formula & space group & system & functional & remark & result \\
\hline
Sc₃AsSe₆ & I4̄3m & - & ML-r2SCAN+rVV10 & - & effective mass of holes 1.21 m_0 \\
MoBi₂S (molybdenum bismuth sulfide) & C2/m & - & ML-r2SCAN+rVV10 & - & E_form -0.29 eV/atom \\
orthorhombic Ni₂Si (101) on a tetragonal Ag₂BaGeS₄ (001) substrate, coincidence cell 2 & - & - & ML-r2SCAN+rVV10 with HSE06 band edges & this method failed a lab check & Schottky barrier to the conduction band 0.91 eV \\
NiRh2O4 & I41/amd & Rh and Ni on each other's sites, charge: 0 & ML-r2SCAN & - & E_f (close antisite pair) 1.17 eV \\
Sr₂La₃Y₅Hf₄Ge₆ & Amm2 & (100)-oriented surface & an ML model of the study of adsorption in HSE06 (starting from r2SCAN's structures) & - & ΔE_ads(CO) at the HSE06 level -2.56 eV \\
Ti₈C₃Se₂ & C2/m & - & ML-r2SCAN & - & Drude plasma energy ħΩ_p 2.23 eV \\
Sr2FeSiH & P63/mmc & - & ML-r2SCAN+rVV10 & - & estimated VBM–CBM gap 0.00 eV \\
BP (001)/Au₃In interface & - & - & ML-r2SCAN & - & areal energy density of the interface 0.75 J/m2 \\